Estimates from a network trained on simulations for real and hypothetical materials (not simulated directly)

With ML-r²SCAN on a learned potential's paths, we obtain for O vacancy diffusion in cobalt oxide CoO [P-62m] (path: the easiest) a diffusion energy barrier of 1.57 eV.
Calculations on P migration by the vacancy mechanism in Ag4CdP12 [Pbcn] (charge: -3, path: the easiest) with ML-r²SCAN on a learned potential's paths yield a diffusion energy barrier of 0.76 eV.
With ML-r²SCAN on a learned potential's paths, we obtain for Si vacancy diffusion in Na4Mg2CrSiO8 [Cc] (ion charge: 2, path: the easiest) a diffusion energy barrier of 2.56 eV.
With ML-r²SCAN+rVV10 on a learned potential's paths, we obtain for Cd migration by the vacancy mechanism in Hg2Cd3SeS4 [I-4m2] (charge: 2, path: the easiest) a diffusion energy barrier of 0.79 eV.
Calculations on Zn vacancy diffusion in wolframite-type ZnMoO4 (ion charge: 2, path: the easiest) with ML-HSE06 on a learned potential's paths yield a diffusion energy barrier of 1.21 eV.
Calculations on O diffusing interstitially in strontium lutetium oxide Sr3Lu2O6 [C2/m] (ion charge: 1, path: the easiest) with ML-r²SCAN on a learned potential's paths yield a diffusion energy barrier of 0.88 eV.
With ML-r²SCAN on a learned potential's paths, we obtain for Mg vacancy diffusion in magnesium ruthenium oxide Mg3Ru2O7 [Cmc21] (ion charge: 1, path: the easiest) a diffusion energy barrier of 1.01 eV.
Calculations on Fr migration by the interstitial mechanism in FrB6O3NH2Br2 [P-1] (charge: 1, path: the easiest) with ML-HSE06 on a learned potential's paths yield a diffusion energy barrier of 0.62 eV.
Calculations on Ga vacancy diffusion in HfGa2 intermetallic [Fd-3m] (path: the easiest) with ML-r²SCAN on a learned potential's paths yield a diffusion energy barrier of 0.41 eV.
Calculations on La migration by the vacancy mechanism in La3RhPd2In3 [P-62m] (path: the easiest) with ML-r²SCAN on a learned potential's paths yield a diffusion energy barrier of 1.34 eV.
Calculations on H vacancy diffusion in C2H10As2N2O4 [C2/c] (ion charge: 3, path: the easiest) with ML-HSE06 on a learned potential's paths yield a diffusion energy barrier of 0.48 eV.
Calculations on Ac vacancy diffusion in actinium titanium oxide AcTiO3 [Pnma] (ion charge: 3, path: the easiest) with ML-r²SCAN+U on a learned potential's paths yield a diffusion energy barrier of 2.96 eV.
With ML-r²SCAN on a learned potential's paths, we obtain for Th vacancy diffusion in Th3(BO3)4 [I-43d] (ion charge: 2, path: the easiest) a diffusion energy barrier of 2.88 eV.
With ML-r²SCAN on a learned potential's paths, we obtain for Zn diffusing interstitially in Zn [Fd-3m] (path: the easiest) a diffusion energy barrier of 0.01 eV.
With ML-r²SCAN on a learned potential's paths, we obtain for Cd vacancy diffusion in Cd2Ta6O15(TeO3)2 [C2/m] (ion charge: 2, path: the easiest) a diffusion energy barrier of 2.38 eV.
Calculations on K migration by the interstitial mechanism in K2LiBS3 [C2] (charge: 2, path: the easiest) with ML-HSE06 on a learned potential's paths yield a diffusion energy barrier of 0.16 eV.
With ML-HSE06 on a learned potential's paths, we obtain for Au vacancy diffusion in gold lanthanum nitride Au3LaN4 [P3121] (ion charge: 2, path: the easiest) a diffusion energy barrier of 0.97 eV.
Calculations on O vacancy diffusion in thallium tungsten oxide Tl2WO4 [P-1] (ion charge: -2, path: the easiest) with ML-r²SCAN on a learned potential's paths yield a diffusion energy barrier of 0.50 eV.
Calculations on Se migration by the interstitial mechanism in Sc2GeSe [P63/mmc] (path: the easiest) with ML-r²SCAN on a learned potential's paths yield a diffusion energy barrier of 0.63 eV.
Calculations on Ga vacancy diffusion in copper gallium oxide CuGa3O6 [P21/c] (ion charge: 2, path: the easiest) with ML-r²SCAN on a learned potential's paths yield a diffusion energy barrier of 1.44 eV.
Calculations on Ir vacancy diffusion in bismuth iridium sulfide BiIrS [Pca21] (ion charge: 2, path: the easiest) with ML-HSE06 on a learned potential's paths yield a diffusion energy barrier of 2.94 eV.
Calculations on Pt migration by the interstitial mechanism in Zr3Pt12Au [P4/mmm] (path: the easiest) with ML-r²SCAN on a learned potential's paths yield a diffusion energy barrier of 0.76 eV.
Calculations on Ra migration by the vacancy mechanism in RaFeN3 [Cmcm] (charge: 3, path: the easiest) with ML-HSE06 on a learned potential's paths yield a diffusion energy barrier of 1.39 eV.
With ML-HSE06 on a learned potential's paths, we obtain for Te diffusing interstitially in beryllium indium telluride BeIn2Te4 [I-4] (path: the easiest) a diffusion energy barrier of 0.41 eV.